ML-r2SCAN meta-GGA gives Rb2CdSn3SeS7 (C2/c) an optical dielectric constant of 5.2.
ML-r2SCAN meta-GGA gives KBiTe2 (Fd-3m) a clamped-ion permittivity ε∞ computed with the r2SCAN functional of 11.
ML-r2SCAN meta-GGA gives Ba3PbSe4 (#166) a clamped-ion permittivity ε∞ computed with the r2SCAN functional of 6.2.
ML-r2SCAN meta-GGA gives Y2AgAlS5 (#36) an optical dielectric constant of 6.8.
ML-PBEsol+U predicts that CuV2S6 (#2) has an optical dielectric constant of 12.
ML-r²SCAN0 gives Ba2Hg(BiO3)2 (#12) an optical dielectric constant of 4.2.
ML-HSE06 hybrid DFT predicts that Na2Ho4MnCuSe4S4 (#87) has an optical dielectric constant of 6.6.
ML-r2SCAN meta-GGA gives PrSn3F15 (R3m) an optical dielectric constant of 2.1.
ML-HSE06 hybrid DFT gives Ba3Ho2Mg2PtO10 (C2/m) an optical dielectric constant of 4.0.
ML-r²SCANh gives PbBPO5 (#152) an optical dielectric constant of 3.3.
ML-r²SCAN+rVV10 and HSE06 gives C24H10Br2F8N4 (C2) an optical dielectric constant of 2.9.
ML-r²SCAN+U and HSE06 gives TiCO3 (#167) an optical dielectric constant of 4.2.
ML-r²SCAN+U and HSE06 predicts that Na4FeNi6F20 (Fmm2) has an optical dielectric constant of 2.5.
ML-r²SCAN and HSE06 predicts that MnSnO2 (#56) has an optical dielectric constant of 6.2.
ML-r2SCAN meta-GGA gives K2ThS3 (#64) a clamped-ion permittivity ε∞ computed with the r2SCAN functional of 4.2.
ML-r2SCAN meta-GGA predicts that Sr2NBr (R-3m) has an optical dielectric constant of 4.5.